Surrogate-model predictions

Task: estimate the ML-predicted HSE06 result for a complex of a hafnium atom occupying an indium site and an extra, interstitial copper atom in bixbyite In2O3.
Answer: E_B (neutral) -0.25 eV

Task: estimate the ML-HSE06 result for a single F interstitial as a nearest neighbour of substitutional As on the O site in α-quartz SiO2 [P3221].
Answer: neutral-state association energy 3.69 eV

Task: estimate the ML-predicted HSE06 result for Na on Hf's site next to interstitial Na in monoclinic HfO2.
Answer: binding energy for E_F pinned at mid-gap 1.37 eV

Task: estimate the ML-estimated HSE06 result for an extra F atom between lattice sites paired with the Ag_Si substitutional defect at nearest-neighbour distance in diamond cubic Si [Fd-3m].
Answer: binding energy in the neutral charge state 1.47 eV

Q: What does surrogate HSE06 give for the first-neighbour pair formed by one Nb atom in place of a host Ga atom and Be occupying one Ga site in wurtzite GaN [P63mc]?
A: The energy lowering upon pairing, Be_Ga(-1) + Nb_Ga(+1) → Be_Ga–Nb_Ga(0) is 0.66 eV.

Q: What does ML-predicted HSE06 give for a complex of Si on the Zr site and a Co atom at an interstitial site in monoclinic ZrO2?
A: The binding energy of the pair in charge state +1 is 0.94 eV.

Q: What does estimated HSE06 give for Zr on the Zn sublattice and Ca occupying one Zn site side by side in InGaZnO4 [P2/m] (an ordered alloy)?
A: The binding energy of the neutral pair is 0.14 eV.

Q: What does estimated HSE06 give for a Be_Si substitution paired with magnesium substituting for carbon in 3C-SiC [F-43m]?
A: The pair binding energy for a Fermi level at mid-gap is 3.2 eV.

Task: estimate the ML-predicted HSE06 result for the F_As substitutional defect with F substituting for As as its nearest neighbour in zinc-blende GaAs [F-43m].
Answer: binding energy for E_F pinned at the valence band's top -0.34 eV

Task: estimate the surrogate HSE06 result for the nearest-neighbour pair of the N-on-O substitution and the Si_O substitutional defect in cubic Y2O3 [Ia-3].
Answer: binding energy, neutral complex from neutral partners 2.26 eV

Task: estimate the ML-HSE06 result for the Si_Al-Be_i pair in theta-Al2O3.
Answer: E_B (neutral) 0.77 eV

Q: What does ML-HSE06 give for the C_In-Na_In pair in zinc-blende InP [F-43m]?
A: The energy lowering upon pairing, C_In(+1) + Na_In(-1) → C_In–Na_In(0) is 0.99 eV.